# ML estimates (not calculations)

We ran ML-DFT-r2SCAN on SrFe6IrRu6O25 (C2/m, #12) and found that its infrared intensity sum is 38533 km/mol.